A fitted model's guesses for materials that may not exist (not simulated directly).

ML-PBEsol+SOC run on Sc7Ti9CrN15 (P21/c) finished: bulk resistivity at room temperature = 53 μΩ-cm
ML-r²SCAN+rVV10 run on MgSiTeO6 (P42nm), neutral O vacancy, O-rich finished: formation energy = 2.90 eV
ML-DFT (r2SCAN) run on Pd2Cu8Ga3La6 (I-42d) finished: enthalpy of formation = -0.41 eV atom⁻¹
ML-DFT (PBEsol) run on Al3Fe4Si (P4/mmm) finished: bulk resistivity at room temperature = 28.6 μΩ-cm
ML-r²SCAN with HSE06's shift run on non-crystalline Si–Al–O–N (27.2 at.% Si, 8.6 at.% Al, 58.5 at.% O and 5.8 at.% N) (remark: a learned potential made the glass; this method failed a lab check) finished: predicted optical band gap E_g from the Tauc plot = 6.33 eV
ML-DFT (r2SCAN) run on Mg13Ni4 (C2/m) finished: elastic shear modulus = 30.1 GPa
ML-DFT (r2SCAN) run on ZnMgOTe (P6_3mc) finished: isotope-pure κ_ph at T = 300 K, averaged over directions (BTE, r2SCAN) = 9.1 W m⁻¹ K⁻¹
ML-HSE06+SOC run on InxAl1−xSb (x = 0.5625)/InxAl1−xSb (x = 0.625) interface (substrate: InP(001)) (remark: this method failed a lab check) finished: barrier height for electrons going from In0.5625Al0.4375Sb to In0.625Al0.375Sb = -0.05 eV
ML-DFT (r2SCAN) run on TiPt8/β-Ga2O3(100) metal-semiconductor junction finished: specific interface energy γ_i = 1.32 J m⁻²
ML-r²SCAN+rVV10 with HSE06 band edges run on hexagonal WSe2(0001)/cubic Rb2TeCl6(100) stack finished: barrier height for holes going from WSe2 to Rb2TeCl6 = 0.82 eV
ML-r²SCAN+U run on Bi3ZrNbO9 (R-3m), (10-14) surface, from the bulk band edges finished: ionization energy = 6.05 eV
ML-r²SCAN with hybrid band edges run on a-GaO1.29N0.14/InGaAs2 interface (remark: a learned potential made the glass; this method failed a lab check) finished: barrier height for electrons going from InGaAs2 to Ga1O1.29N0.14 = 0.66 eV
ML-DD-RSH-CAM run on ZnP2 (P4_32_12), V(P) center (remark: further charges may be stable) finished: (0/−1) acceptor level above the valence band = 1.27 eV
ML-DFT (r2SCAN) run on Se (P6_3/mmc), dilute limit of Zn doping finished: heat of solution with respect to the pure elemental solute = -0.56 eV
ML-r²SCAN+rVV10 run on NiPt5Se12 (C2/m), (11-2) surface finished: surface energy per unit area = 0.69 J m⁻²
ML-r²SCAN+rVV10 with HSE06 band edges run on monolayer ZrSe2/TaSe2 interface (remark: this method failed a lab check) finished: E_c − E_F at the interface = 0.64 eV
ML-DFT (r2SCAN) run on KNbB2O6 (Cmc21) finished: elastic shear modulus = 26.2 GPa
ML-DFT (r2SCAN) run on ZrMo2/ZnTe(110) metal-semiconductor junction finished: specific interface energy γ_i = 0.64 J m⁻²
ML-DFT (r2SCAN) run on InBeSiN3 (Cc) finished: predicted electronic band gap = 3.06 eV
ML-r²SCAN+D4 run on CuAsS2 (Pna2_1), (112)-oriented surface finished: ionization energy = 5.08 eV
ML-r²SCAN+rVV10 with HSE06 band edges run on tetragonal BaMoO4(001)/tetragonal InGaAs2(100) [zincblende (110)] stack finished: barrier height for holes going from BaMoO4 to InGaAs2 = -3.97 eV
ML-vdW-DF-cx run on AlNiP (F-43m) finished: enthalpy of formation = -0.54 eV atom⁻¹
ML-DFT (r2SCAN) run on Au3Sr2CsP2 (R-3m) finished: electron band mass = 0.276 m_e
ML-DFT (r2SCAN) run on Zr2Ag/AlN(0001) metal-semiconductor junction finished: specific interface energy γ_i = 1.52 J m⁻²
ML-r²SCAN+rVV10 run on non-crystalline Zn25.1Mg11.3In10.9O52.7 (remark: a learned potential made the glass) finished: density = 5.38 g/cc
ML-r²SCAN with HSE06's shift run on amorphous Ga75Ti25 oxide (remark: a learned potential made the glass; this method failed a lab check) finished: predicted optical band gap E_g from the Tauc plot = 4.22 eV
ML-r²SCAN+rVV10 run on SrSiP2 (I-42d) finished: α_V/3 at 300 K = 10.5 ×10⁻⁶ K⁻¹
ML-r²SCAN+rVV10 run on bilayer Ca2CdO2Br2 (remark: this method failed a lab check) finished: energy per unit area required to separate the layers = 0.291 J m⁻²
ML-DFT (r2SCAN) run on TaNi2Ga on H-terminated diamond(001) finished: specific interface energy γ_i = 1.82 J m⁻²
ML-DFT (r2SCAN) run on ZnCa2N (Cmcm), V(Ca)^{0} center, Ca-rich limit finished: formation energy = 2.90 eV
ML-DFT (r2SCAN) run on CuInBaS3 (Cmcm), (130)-oriented surface finished: r²SCAN adsorption energy of H = 0.50 eV
ML-hybrid DFT (HSE06) run on non-crystalline GaAsSeS (atomic ratio Ga:As:Se:S = 4:57:22:17) (remark: a learned potential made the glass) finished: predicted bandgap without tail states = 1.97 eV